Nd$_{2}$ZnSi$_{3}$ (Imm2) / ML-r2SCAN / enthalpy of formation: -0.73 eV/atom